Machine-learning estimates, not calculations

Calculations on trinickel diselenide (01-12) on top of FeNi(001) with surrogate r2SCAN+rVV10 yield an interfacial work of separation of 2.84 J/m2.
With surrogate r2SCAN+rVV10, we obtain for HfIr3(111) on top of SrMg2N2(0001) (remark: this method failed a lab check: work of separation) an interfacial work of separation of 1.87 J/m2.
Calculations on zirconium disulfide (0001) on top of ScAlN2(010) [wurtzite (10-10)] with surrogate r2SCAN+rVV10 yield an interfacial work of separation of 0.85 J/m2.
Calculations on YbHg(110) on top of copper indium diselenide (101) with surrogate r2SCAN+rVV10 (remark: this method failed a lab check: work of separation) yield an interfacial work of separation of 1.79 J/m2.
With surrogate r2SCAN+rVV10, we obtain for MgAu(100) on top of boron arsenide (100) (remark: this method failed a lab check: work of separation) an interfacial work of separation of 1.8 J/m2.
With surrogate r2SCAN+rVV10, we obtain for Fm-3m Fe3Al(100) on P42/mnm TaO2(100) an interfacial work of separation of 2.05 J/m2.
With surrogate r2SCAN+rVV10, we obtain for Pm-3m VTc(110) on I-42d AgGaS2(101) (remark: this method failed a lab check: work of separation) an interfacial work of separation of 2.47 J/m2.
Calculations on tetragonal molybdenum dioxide (001) on top of Mo3Te4(10-11) with surrogate r2SCAN+rVV10 yield an interfacial work of separation of 1.21 J/m2.
With surrogate r2SCAN+rVV10, we obtain for CoPt(001) on top of Cu2HgGeS4(001) (remark: this method failed a lab check: work of separation) an interfacial work of separation of 2.79 J/m2.
Calculations on PdGa(110) on top of silver aluminate (10-10) with surrogate r2SCAN+rVV10 (remark: this method failed a lab check: work of separation) yield an interfacial work of separation of 1.23 J/m2.
Calculations on aluminum(100) on top of scandium digermanide (001) with surrogate r2SCAN+rVV10 yield an interfacial work of separation of 1.9 J/m2.
With surrogate r2SCAN+rVV10, we obtain for titanium disilicide (010) (Cmcm) on top of zinc oxide (10-10) (remark: this method failed a lab check: work of separation) an interfacial work of separation of 2.21 J/m2.
With surrogate r2SCAN+rVV10, we obtain for RbNdSe2(10-14) on top of hafnium triselenide (001) an interfacial work of separation of 0.36 J/m2.
Calculations on Cu2ZnSiTe4(110) on top of rhombohedral indium monoselenide (0001) with surrogate r2SCAN+rVV10 yield an interfacial work of separation of 0.25 J/m2.
Calculations on zirconium monogermanide (110) on top of barium oxide (100) with surrogate r2SCAN+rVV10 (remark: this method failed a lab check: work of separation) yield an interfacial work of separation of 1.18 J/m2.
With surrogate r2SCAN+rVV10, we obtain for hafnium ditelluride (0001) on top of Ag3PSe4(010) (remark: this method failed a lab check: work of separation) an interfacial work of separation of 0.29 J/m2.
With surrogate r2SCAN+rVV10, we obtain for AuZn(110) on top of tantalum hemicarbide (01-11) an interfacial work of separation of 2.79 J/m2.
With surrogate r2SCAN+rVV10, we obtain for zirconium(10-10) on top of titanium dioxide (101) (I41/amd) (remark: this method failed a lab check: work of separation) an interfacial work of separation of 2.93 J/m2.
With surrogate r2SCAN+rVV10, we obtain for platinum dioxide (100) on top of tin dioxide (110) an interfacial work of separation of 1.57 J/m2.
Calculations on cadmium(0001) on rhenium trioxide (110) with surrogate r2SCAN+rVV10 (remark: this method has passed no lab check, and failed one on pairs that react) yield an interfacial work of separation of 0.58 J/m2.
With surrogate r2SCAN+rVV10, we obtain for hexagonal cobalt(10-11) on top of diniobium carbide (100) an interfacial work of separation of 3.33 J/m2.
With surrogate r2SCAN+rVV10, we obtain for Mo3Ge(100) on top of tetragonal molybdenum dioxide (001) an interfacial work of separation of 3.31 J/m2.
Calculations on Ba2Nb5O9(001) on top of silver aluminum sulfide (101) with surrogate r2SCAN+rVV10 (remark: this method failed a lab check: work of separation) yield an interfacial work of separation of 1.12 J/m2.
Calculations on lanthanum(111) on Sn-ended titanium tin carbide (0001) with surrogate r2SCAN+rVV10 (remark: this method has passed no lab check, and failed one on pairs that react) yield an interfacial work of separation of 2.67 J/m2.